Output of a DFT surrogate for real and hypothetical materials (not simulated directly).

GeSiS₃ [P1, no. 1], (101̄)-oriented surface by an ML model of the study of adsorption in HSE06+D4 (starting from r2SCAN's structures) => energy change on hydrogen adsorption using the HSE06 hybrid functional with Grimme's D4 dispersion 1.0 eV
ScTa₆Ge [Pm, no. 6] by ML-PBEsol => bulk modulus K 173 GPa